Surrogate-model predictions

At the estimated r2SCAN+rVV10 level, ZrH2(101) deposited on hexagonal NbN(10-10) shows a work of separation per unit area of 2.88 J m-2.
At the estimated r2SCAN+rVV10 level, CuCl(110) deposited on La2Hf2O7(110) shows a work of separation per unit area of 0.58 J m-2.
According to estimated r2SCAN+rVV10, Cr(110) on a polar orthorhombic hafnia-structured ZrO2(100) substrate (remark: this method failed a lab check: a work of adhesion's change between two substrates) has an interface separation energy of 2.23 J m-2.
At the estimated r2SCAN+rVV10 level, F-43m CdSe(111)A on Pnma GeS(100) shows a work of separation per unit area of 0.35 J m-2.
At the estimated r2SCAN+rVV10 level, rhombohedral MoS2(0001) deposited on Ag2ZnSnS4(001) shows a work of separation per unit area of 0.38 J m-2.
At the estimated r2SCAN+rVV10 level, VTc(110) deposited on cubic C(110) (remark: this method failed a lab check: work of separation) shows a work of separation per unit area of 5.64 J m-2.
At the estimated r2SCAN+rVV10 level, CoAl(110) deposited on trigonal Si3N4(10-10) (remark: this method failed a lab check: work of separation) shows a work of separation per unit area of 2.57 J m-2.
According to estimated r2SCAN+rVV10, C2/m CoGe(110) on Pna21 CdP2(110) (remark: this method failed a lab check: work of separation) has a work of separation per unit area of 1.61 J m-2.
At the estimated r2SCAN+rVV10 level, LaNi2(111) deposited on Pd5B2(201) shows a work of separation per unit area of 3.14 J m-2.
At the estimated r2SCAN+rVV10 level, Ba5Ta4O15(0001) deposited on SnSe(010) [Cmcm] shows a work of separation per unit area of 0.42 J m-2.
At the estimated r2SCAN+rVV10 level, Pnma TiSi(001) on P-6m2 InSe(0001) (remark: this method failed a lab check: work of separation) shows a work of separation per unit area of 0.68 J m-2.
According to estimated r2SCAN+rVV10, NiAl(110) deposited on TiC(100) has a work of separation per unit area of 2.3 J m-2.
At the estimated r2SCAN+rVV10 level, P63/mcm Ti5Si3(10-10) on Fm-3m Ag(100) shows a work of separation per unit area of 2.85 J m-2.
According to estimated r2SCAN+rVV10, CaTi2O4(001) deposited on AuSn4(110) has a work of separation per unit area of 1.32 J m-2.
At the estimated r2SCAN+rVV10 level, SnO(001) deposited on TlBr(110) shows a work of separation per unit area of 0.34 J m-2.
According to estimated r2SCAN+rVV10, RuO2(110) deposited on CuInTe2(001) (remark: this method failed a lab check: work of separation) has a work of separation per unit area of 1.15 J m-2.
According to estimated r2SCAN+rVV10, Ga(010) on a TaN-terminated ε-TaN-structured TaN(0001) substrate (remark: this method has passed no lab check, and failed one on pairs that react) has an interface separation energy of 1.58 J m-2.
At the estimated r2SCAN+rVV10 level, LiGa(111) deposited on TiSi(001) shows a work of separation per unit area of 1.46 J m-2.
According to estimated r2SCAN+rVV10, Fm-3m Co2MnGe(111) on R-3m RbHoS2(11-20) (remark: this method failed a lab check: work of separation) has a work of separation per unit area of 1.6 J m-2.
According to estimated r2SCAN+rVV10, P63/mcm Y5Si3(0001) on R-3m Sb2Te3(0001) (remark: this method failed a lab check: work of separation) has a work of separation per unit area of 2.18 J m-2.
According to estimated r2SCAN+rVV10, Y2MoO6(010) deposited on Ga2AsP(112) [zincblende (110)] has a work of separation per unit area of 1.24 J m-2.
At the estimated r2SCAN+rVV10 level, TiSi2(111) [Fddd] deposited on fcc Co(110) shows a work of separation per unit area of 3.93 J m-2.
According to estimated r2SCAN+rVV10, Pnma Ir2Si(001) on I4/mmm Sr3Ti2O7(001) (remark: this method failed a lab check: work of separation) has a work of separation per unit area of 1.59 J m-2.
According to estimated r2SCAN+rVV10, SrHg(111) deposited on SrMg2Sb2(0001) (remark: this method failed a lab check: work of separation) has a work of separation per unit area of 0.91 J m-2.
According to estimated r2SCAN+rVV10, CoSn2(110) deposited on ZrTe(10-11) has a work of separation per unit area of 1.96 J m-2.
At the estimated r2SCAN+rVV10 level, RbHoS2(11-20) deposited on Dy2O2Te(101) shows a work of separation per unit area of 0.85 J m-2.
According to estimated r2SCAN+rVV10, Nb5N6(10-10) deposited on Ag(111) has a work of separation per unit area of 2.3 J m-2.
At the estimated r2SCAN+rVV10 level, ZrTe3(001) deposited on AgAlS2(101) (remark: this method failed a lab check: work of separation) shows a work of separation per unit area of 0.35 J m-2.
According to estimated r2SCAN+rVV10, I4/mmm MoSi2(001) on Fd-3m PrMg2(100) has a work of separation per unit area of 3.21 J m-2.
At the estimated r2SCAN+rVV10 level, YSi(001) deposited on Mg3Sb2(0001) (remark: this method failed a lab check: work of separation) shows a work of separation per unit area of 1.33 J m-2.
At the estimated r2SCAN+rVV10 level, NdSe(100) deposited on Ag2F(01-11) shows a work of separation per unit area of 1.9 J m-2.
According to estimated r2SCAN+rVV10, Fddd TiGe2(111) on P6/mmm VB2(10-11) has a work of separation per unit area of 2.18 J m-2.